These calculated values have been blurred a little, so none is exact

1. monoclinic HfO2, La at a site normally held by Hf and the Sn-on-Hf substitution side by side: approximate HSE06 equilibrium binding energy at mid-gap 0.27 eV